- CsCu2Sc3Se6 in C2/m, (100) surface, from the bulk band edges: ML-r²SCAN+rVV10 ionization energy 3.92 eV
- cubic gallium(III) arsenide in F-43m, (110) surface plane, from the bulk band edges: ML-r²SCAN ionization energy 5.12 eV
- triclinic Ca1 Fe1 Li1 O10 P2 in P-1, (112) surface plane, from the bulk band edges: ML-r²SCAN+U ionization energy 8.05 eV
- trigonal Ba2 Cl1 H3 in P-3m1, (0001) surface plane, from the bulk band edges: ML-r²SCAN ionization energy 4.85 eV
- BaMg2N2 in P-3m1, (10-11) surface, from the bulk band edges: ML-r²SCAN ionization energy 2.48 eV
- monoclinic Ca3 Ga1 N3 in P21/c, (11-1) surface plane, from the bulk band edges: ML-r²SCAN ionization energy 2.93 eV
- trigonal Bi7 Ge8 Sc1 Te20 in P3m1, (01-13) surface plane, from the bulk band edges: ML-r²SCAN+rVV10 ionization energy 4.88 eV
- orthorhombic Cr1 Mg1 N4 Sr2 in Pmn21, (010) surface plane, from the bulk band edges: ML-HSE ionization energy 2.87 eV
- orthorhombic Ba1 O4 Rb1 Sb1 in P212121, (010) surface plane, from the bulk band edges: ML-HSE ionization energy 6.57 eV
- orthorhombic Ba1 Ca1 Mg1 P1 Sb1 in Cmc21, (100) surface plane, from the bulk band edges: ML-r²SCAN+rVV10 ionization energy 3.75 eV
- monoclinic sodium yttrium molybdate in P21, (101) surface plane, from the bulk band edges: ML-r²SCAN+rVV10 ionization energy 7.91 eV
- triclinic K1 Li12 Na3 O18 Si5 in P-1, (211) surface plane, from the bulk band edges: ML-r²SCAN ionization energy 5.31 eV